Approximate values: calculated results with some random noise added.

With the approximate HSE06 functional, the binding energy E_b (energy released on pairing) for neutral defects for a V_Ga-S_O pair in monoclinic gallia (remark: S_O–v_Ga can rearrange into a lower defect; v_Ga can rearrange into a lower defect) works out to about 3.98 eV.
For a Hᵢ-C_S pair in 2H-tungsten(IV) sulfide, the binding energy E_b (energy released on pairing) for neutral defects at the approximate HSE06 level of theory is 3.6 eV.
For the activation barrier for 3D migration (upper bound) for As migration by the interstitial mechanism in ZrO2 (P21/c, monoclinic, charge -1), the approximate r2SCAN value is about 2.09 eV.
Approximate HSE06 puts the metastable (1+/2+) thermodynamic transition level above the valence band edge for an Y_Sn-F_O pair in romarchite (tin(II) oxide) (remark: F_O–Y_Sn(+2) has rearranged away from the named sites) at 0.29 eV.
The approximate r2SCAN functional places the segregation energy from bulk Ge for Si₀.₅Ge₀.₅ on Ge(001) with a substitutional C impurity (Ge or Si site) at the interface (areal density 1.55 × 10¹⁴ cm⁻²) (remark: the alloy is an ordered stand-in) at -0.3 eV.
For migration of the S_N–V_N pair in hexagonal boron nitride (doubly positive) (remark: The guest and the vacancy have formal charges of one sign, so they may repel, and be kept together only by the definition; At the highest saddle the closed shell isn't the lowest electronic state), the migration barrier in all three dimensions at the approximate r2SCAN level of theory is about 5.08 eV.
With approximate HSE06, the (0/1+) thermodynamic transition level above the valence band edge for a Mg_Zn-Li_Zn pair in InGaZnO₄ (indium gallium zinc oxide) (P2/m, compositionally ordered alloy) is about 0.13 eV.
Result for a trigonal silicon ditelluride (101̄0) contact to cubic cadmium selenide (110) (remark: this method failed a lab check: a barrier's change between two metals on one substrate), approximate r2SCAN+rVV10 with HSE06 band edges level, p-type SBH: 0.86 eV.
The predicted n-type SBH for CoAl(110) on NaCl(001) (rock salt structure), using approximate r2SCAN+rVV10 with HSE06 band edges, is 3.03 eV.
For the migration barrier in all three dimensions for sulfur diffusing interstitially in anatase titanium(IV) oxide (doubly positive), the approximate HSE06 value is about 1.6 eV.
